Estimated by a model fitted to DFT

With estimated DFT-HSE06, we obtain for Li on Hf's site next to interstitial N in monoclinic HfO2 (P21/c) a binding energy (positive means attraction) for Li_{Hf}× + N_{i}••• -> (Li_{Hf}–N_{i})••• of 2.54 eV.